Surrogate-model predictions

- cubic Mg2Sn (110) covered by fcc Cu (100): ML-predicted r²SCAN+rVV10 (remark: this method failed a lab check: work of separation) interface separation energy 1.95 J m⁻²
- 4H SiC (10-10) covered by hexagonal Dy (0001): ML-predicted r²SCAN+rVV10 (remark: this method failed a lab check: work of separation) interface separation energy 3.85 J m⁻²
- Sr-terminated orthorhombic perovskite-type SrZrO3 (101)/La (111) interface: ML-predicted r²SCAN+rVV10 (remark: this method failed a lab check: a work of adhesion's change between two substrates) work of interfacial separation per unit area 1.29 J m⁻²
- cubic antiperovskite Ca3PN (100) covered by cubic BaSnO3 (100): ML-predicted r²SCAN+rVV10 interface separation energy 2.36 J m⁻²
- P63/mmc WS2(0001) on R-3 ZnPdF6(0001): ML-predicted r²SCAN+rVV10 interface separation energy 0.37 J m⁻²
- Fm-3m Au(111) on Pm-3m NdB6(111): ML-predicted r²SCAN+rVV10 interface separation energy 1.9 J m⁻²
- tetragonal CoGa3 (100) covered by MoSi2-type TaNi2 (112): ML-predicted r²SCAN+rVV10 interface separation energy 3.94 J m⁻²
- Fm-3m Pd(111) on Fm-3m LaH2(110): ML-predicted r²SCAN+rVV10 interface separation energy 3.06 J m⁻²
- trigonal Mg3Nb6O11 (11-20) covered by cubic GaSb (110): ML-predicted r²SCAN+rVV10 interface separation energy 1.24 J m⁻²
- cubic YB6 (110) covered by Pu2C3-type Y2C3 (110): ML-predicted r²SCAN+rVV10 interface separation energy 2.86 J m⁻²
- antiperovskite Na3OCl (100) covered by cubic MgPd (110): ML-predicted r²SCAN+rVV10 (remark: this method failed a lab check: work of separation) interface separation energy 1.31 J m⁻²
- Pnma MoGe2(001) on I-42m Zr3GeO8(101): ML-predicted r²SCAN+rVV10 (remark: this method failed a lab check: work of separation) interface separation energy 1.57 J m⁻²
- hexagonal Zr (0001) covered by C15 YRh2 (100): ML-predicted r²SCAN+rVV10 interface separation energy 4.09 J m⁻²
- P6422 TaSi2(10-10) on Im-3m Na(110): ML-predicted r²SCAN+rVV10 interface separation energy 1.31 J m⁻²
- cubic SrTiO3 (100) covered by tetragonal Cr5B3 (101): ML-predicted r²SCAN+rVV10 (remark: this method failed a lab check: work of separation) interface separation energy 2.88 J m⁻²
- Sr(001) on YB-ended YB2(11−21) (aluminium diboride structure): ML-predicted r²SCAN+rVV10 (remark: this method has passed no lab check, and failed one on pairs that react) work of interfacial separation per unit area 1.59 J m⁻²
- Pnma Ir3Si4(100) on Pm-3m ThRh3(100): ML-predicted r²SCAN+rVV10 interface separation energy 5.44 J m⁻²
- Mo-terminated CuAl2-type Mo2B (001)/Ce (001) interface: ML-predicted r²SCAN+rVV10 (remark: this method has passed no lab check, and failed one on pairs that react) work of interfacial separation per unit area 3.7 J m⁻²
- cubic Mo3Ga (111) covered by cubic Nb3Ge (111): ML-predicted r²SCAN+rVV10 interface separation energy 5.19 J m⁻²
- I-4 Zr3Te(100) on P4/mmm TiAl(101): ML-predicted r²SCAN+rVV10 interface separation energy 2.86 J m⁻²
- Cmce KO(110) on P3121 BeF2(10-11): ML-predicted r²SCAN+rVV10 interface separation energy 1.24 J m⁻²
- tetragonal TiAlN2 (001) [rock salt (100)] covered by pyrite-type PdAs2 (110): ML-predicted r²SCAN+rVV10 interface separation energy 1.76 J m⁻²
- hexagonal GaS (0001) covered by zircon-type GdVO4 (100): ML-predicted r²SCAN+rVV10 interface separation energy 0.33 J m⁻²
- TaN (11-20) [P-6m2] covered by cubic FeRh (100): ML-predicted r²SCAN+rVV10 interface separation energy 4.48 J m⁻²
- B-terminated aluminium diboride-type NbB2 (0001)/Zr (0001) interface: ML-predicted r²SCAN+rVV10 (remark: this method has passed no lab check, and failed one on pairs that react) work of interfacial separation per unit area 7.1 J m⁻²
- orthorhombic OsP2 (010) covered by hexagonal perovskite Ba5Ta4O15 (0001): ML-predicted r²SCAN+rVV10 interface separation energy 0.41 J m⁻²
- B2 VTc (111) covered by cubic Ir (111): ML-predicted r²SCAN+rVV10 interface separation energy 5.63 J m⁻²
- trigonal SrMg2As2 (0001) covered by bcc Li (110): ML-predicted r²SCAN+rVV10 (remark: this method failed a lab check: work of separation) interface separation energy 0.92 J m⁻²
- hexagonal PbI2 (0001) covered by PbFCl-type LaSF (001): ML-predicted r²SCAN+rVV10 interface separation energy 0.24 J m⁻²
- cubic SrCl2 (111) covered by hexagonal CdSe (0001)A: ML-predicted r²SCAN+rVV10 interface separation energy 0.56 J m⁻²
- HfO2 (110) (polar orthorhombic hafnia type)/La (111) interface: ML-predicted r²SCAN+rVV10 (remark: this method failed a lab check: a work of adhesion's change between two substrates) work of interfacial separation per unit area 1.83 J m⁻²
- F-43m SiC(110) on F-43m InSb(110): ML-predicted r²SCAN+rVV10 interface separation energy 1.2 J m⁻²